{"formula": "TlY₂CuSe₄", "sg": "Cmcm, orthorhombic", "xc": "ML-r²SCAN", "strongest IR peak position [cm-1]": 143}
{"formula": "CoIn₂", "sg": "I4/mmm, tetragonal", "xc": "ML-r²SCAN", "log-log slope of magnetic moment versus volume": 1.58}
{"formula": "Ba₄Si₆GePd", "sg": "Amm2, orthorhombic", "xc": "ML-r²SCAN", "average elastic wave velocity vm [km/s]": 2.85}
{"formula": "Ba₃FeN₆", "sg": "Pm-3, cubic", "xc": "ML-r²SCAN", "magnetic moment [μB/atom]": 0.001}
{"formula": "Rb₈Sr₃S₂I₈Br₂", "sg": "P-1, triclinic", "xc": "ML-r2SCAN + SOC", "linear-in-k valence-band spin-splitting parameter [eV Å]": 0.0000}
{"formula": "BaTiCuTe₃", "sg": "P2₁/m, monoclinic", "xc": "ML-r2SCAN+rVV10", "modulus of hydrostatic compression [GPa]": 42}
{"formula": "Hf₃Sc₁₆Ti₈In₆N₁₂", "sg": "P-4, tetragonal", "xc": "ML-r2SCAN+rVV10", "mass per unit volume [g/cc]": 5.91}
{"formula": "Be₂Si₂PN₃", "sg": "C2, monoclinic", "xc": "ML-DD-r2SCANH with spin-orbit coupling", "energy by which the lowest direct gap exceeds the band gap with the DD-r2SCANH functional [eV]": 0.027}